| crystal | functional | remark | Schottky barrier Φn [eV] |
|---|---|---|---|
| 1L phosphorene/Mo(110) | ML-r2SCAN+rVV10 with HSE06 band edges | this method failed a lab check | 0.61 |
| monolayer ZrS3 on NbC(100) | ML-r2SCAN+rVV10 with HSE06 band edges | this method failed a lab check | 0.01 |
| monolayer MoSe2 on 1T-TaSe2 | ML-r2SCAN+rVV10 with HSE06 band edges | this method failed a lab check | 1.13 |
| 1L phosphorene/Al(100) | ML-r2SCAN+rVV10 with HSE06 band edges | this method failed a lab check | 0.45 |
| monolayer MoSi2N4 on NiAl(110) | ML-r2SCAN+rVV10 with HSE06 band edges | this method failed a lab check | 1.02 |
| 1L GeS/Ir(111) | ML-r2SCAN+rVV10 with HSE06 band edges | this method failed a lab check | 1.02 |
| 1L phosphorene/IrO2(110) | ML-r2SCAN+rVV10 with HSE06 band edges | this method failed a lab check | 0.30 |
| 1L BiOI/PdBi2 | ML-r2SCAN+rVV10 with HSE06 band edges | this method failed a lab check | -0.48 |
| monolayer WSe2 on TiN(100) | ML-r2SCAN+rVV10 with HSE06 band edges | this method failed a lab check | 0.20 |
| 1L WSSe (S side down)/TiS2 | ML-r2SCAN+rVV10 with HSE06 band edges | this method failed a lab check | 1.69 |
| monolayer α-In2Se3 (octahedral In down) on VS2 | ML-r2SCAN+rVV10 with HSE06 band edges | this method failed a lab check | 0.24 |
| 1L ZrS3/Au(100) | ML-r2SCAN+rVV10 with HSE06 band edges | this method failed a lab check | 0.17 |
| 1L PtTe2/TaC(100) | ML-r2SCAN+rVV10 with HSE06 band edges | this method failed a lab check | 0.53 |
| 1L WSe2/NbSe2 | ML-r2SCAN+rVV10 with HSE06 band edges | this method failed a lab check | 1.85 |
| 1L PdS2/Ir(110) | ML-r2SCAN+rVV10 with HSE06 band edges | this method failed a lab check | 0.84 |
| 1L PtS2/Sb(0001) | ML-r2SCAN+rVV10 with HSE06 band edges | this method failed a lab check | 0.45 |
| 1L SnSe/Mo(111) | ML-r2SCAN+rVV10 with HSE06 band edges | this method failed a lab check | 0.62 |
| 1L ZrS3/Al(100) | ML-r2SCAN+rVV10 with HSE06 band edges | this method failed a lab check | 0.11 |
| 1L WSSe (Se side down)/Hf(10-10) | ML-r2SCAN+rVV10 with HSE06 band edges | this method failed a lab check | 0.78 |
| 1L ZrNCl/V(110) | ML-r2SCAN+rVV10 with HSE06 band edges | this method failed a lab check | -0.18 |
| 1L WSSe (S side down)/TiTe2 | ML-r2SCAN+rVV10 with HSE06 band edges | this method failed a lab check | 0.96 |
| 1L MoSe2/TiS2 | ML-r2SCAN+rVV10 with HSE06 band edges | this method failed a lab check | 1.73 |
| 1L MoSe2/Pt(111) | ML-r2SCAN+rVV10 with HSE06 band edges | this method failed a lab check | 1.02 |
| 1L HfSe2/TiTe2 | ML-r2SCAN+rVV10 with HSE06 band edges | this method failed a lab check | 0.31 |
| 1L PtTe2/RhTe2 | ML-r2SCAN+rVV10 with HSE06 band edges | this method failed a lab check | 0.74 |
| 1L WSe2/TaSe2 | ML-r2SCAN+rVV10 with HSE06 band edges | this method failed a lab check | 1.82 |
| 1L GeS/TaN(110) | ML-r2SCAN+rVV10 with HSE06 band edges | this method failed a lab check | 1.22 |
| 1L TiS3/Pb(100) | ML-r2SCAN+rVV10 with HSE06 band edges | this method failed a lab check | 0.20 |
| 1L HfS2/CuZn(110) | ML-r2SCAN+rVV10 with HSE06 band edges | this method failed a lab check | 0.28 |
| monolayer PtSe2 on TiC(100) | ML-r2SCAN+rVV10 with HSE06 band edges | this method failed a lab check | 0.65 |
| 1L phosphorene/Ru(11-20) | ML-r2SCAN+rVV10 with HSE06 band edges | this method failed a lab check | 0.68 |